Estimated by a model fitted to DFT

Within ML-predicted r²SCAN+rVV10, a Sc5Si3(10-10) (P6_3/mcm)/Sr2Nb2O7(010) (Cmc2_1) stack (remark: this method failed a lab check: work of separation) is found to have a work of separation of 2.41 J/m2.

P-3m1 Ta2C(01-11) on Fd-3m C(110) was studied in ML-predicted r²SCAN+rVV10 (remark: this method failed a lab check: work of separation), where its work of separation equals 4.18 J/m2.

Within ML-predicted r²SCAN+rVV10, an Ir2Si(010) (Pnma)/ScRh3(100) (Pm-3m) stack is found to have a work of separation of 4.54 J/m2.

Pm-3m VTc(110) on Pm-3m TbZn(111) was studied in ML-predicted r²SCAN+rVV10, where its work of separation equals 3.39 J/m2.